Properties predicted by machine learning:

| Crystal | Space group | Method | Bulk resistivity × electron mean free path [×10⁻¹⁶ Ω m²] |
|---|---|---|---|
| Mg₆AgAu₃ | P2₁/m | ML-DFT-r2SCAN | 13.6 |
| W₂Ga₂Al₇ | Cm | ML-DFT-r2SCAN | 26.6 |
| YAu3Ag2 | Pbcn | ML-DFT-r2SCAN | 16.2 |
| Ti₂Nb₈Pd | C2/m | ML-DFT-r2SCAN | 10.8 |
| Ti₃Be₃Co₄Cu₃Si | Pmc2₁ | ML-DFT-r2SCAN | 26.2 |
| Ca₂SnGe₂ | P4/mbm | ML-DFT-r2SCAN | 20.7 |
| La₂FeNiSi₄ | Amm2 | ML-DFT-r2SCAN | 34.9 |
| Sr₁₃Hf₃ | Amm2 | ML-DFT-r2SCAN | 68 |
| Y4IrC2 | Cmcm | ML-DFT-r2SCAN | 31.7 |
| Zr2TiAg | Fm-3m | ML-DFT-r2SCAN | 17.4 |
| Mg₅Ni₂Cu | I4/mcm | ML-DFT-r2SCAN | 14.5 |
| Sr₂Pt₃AgSi₄ | P4̄m2 | ML-DFT-r2SCAN | 14.6 |
| Sc₅Ga | Cmmm | ML-DFT-r2SCAN | 29.7 |
| Y₆N₅Te | C2/m | ML-r2SCAN+rVV10 | 34.5 |
| MgAu2Ga | I4/mcm | ML-DFT-r2SCAN | 12.9 |
| Rh₃Zn₄ | I4/mmm | ML-DFT-r2SCAN | 11.6 |